## Na4Li3Ta2VIr4O15 [P4/m, tetragonal]
ML-r2SCAN results
ΔE_f: -1.97 eV atom⁻¹

## Sn (100) coating on SrSnO3 (001)
ML-r2SCAN+rVV10 with HSE06 band edges results
Φ_Bn: 0.21 eV